Please note that all values here are machine-learned estimates of the indicated method's results, not actual calculations or measurements. Some random noise has been added.

The ML-HSE functional places the binding energy E_b for neutral pair from neutral constituents (energy cost of separating the pair) for Si on O's site next to interstitial H in hexagonal La2O3 (P-3m1) at 3.03 eV.
Result for the (Ti_i + Ru_Sr) complex in antiferrodistortive STO, ML-HSE level, binding energy Eb (neutral defects, isolated defects minus complex): about 4.93 eV.
System: a Bi–Au defect pair (Bi_Zn–Au_i) in monoclinic GaInO4Zn (P2/m, an ordered alloy); functional: ML-HSE; E_bind (neutral defects, positive = bound): 1.2 eV.
With the ML-HSE functional, the E_bind (energy released on pairing) for neutral pair from neutral constituents for interstitial Sc next to interstitial Zn in rutile GeO2 (P42/mnm) works out to -0.5 eV.
This section concerns Hf-site B neighboring a vacancy on the Hf sublattice (B_Hf–V_Hf) in monoclinic HfO₂, whose Eb (neutral pair from neutral constituents, positive if bound) in ML-HSE is 0.21 eV.
Our ML-HSE estimate of the binding energy (positive if they attract) (between neutral defects) for a vacancy of O next to Au on La's site in rhombohedral LaAlO3 (R-3c) is 5.8 eV.
In this work, the defect binding energy (pair and separate parts all uncharged, positive means bound) for Y on the Te sublattice and the Ta-on-Te substitution on neighbouring sites in 1L MoTe$_2$ at the ML-HSE level is about 0.7 eV.
In the case of Mg on Cu's site next to P on O's site in Cu2O (Pn-3m), the E_bind (neutral pair from neutral constituents, positive means attraction) from ML-HSE is 0.9 eV.
Result for the Scᵢ-Sc(Zn) associate in IGZO (InGaZnO₄) (P2/m, an ordered alloy), ML-HSE level, E_bind for neutral pair from neutral constituents (> 0 is attractive): -0.8 eV.
This section concerns Te on O's site next to interstitial Cl in rutile SnO2 (P42/mnm), whose E$_{b}$ for neutral defects (positive means attraction) in ML-HSE is 2.80 eV.
For the As(In)–Ptᵢ center in zincblende InP, the binding energy (energy cost of separating the pair) for neutral defects at the ML-HSE level of theory is 1.1 eV.
Checked the ML-HSE binding energy (positive if they attract) (between neutral defects) for Sb on O's site next to Te on O's site in β-Ga2O3 (C2/m) and got about -0.1 eV.
In ML-HSE, the binding energy of the complex (> 0 is attractive) for neutral pair from neutral constituents associated with Li on La's site next to interstitial Zn in hexagonal La2O3 (P-3m1) is 5.59 eV.
Result for a defect pair of Mo in an interstitial position and O-site Te (Mo(i)–Te(O)) in cubic Cu2O (copper oxide) (Pn-3m), ML-HSE level, binding energy (positive if they attract) (between neutral defects): 0.42 eV.
For the association energy for neutral pair from neutral constituents (> 0 is attractive) for a nickel-on-lanthanum substitution complexed with chromium at an interstitial site in hexagonal lanthana, the ML-HSE value is about 2.8 eV.
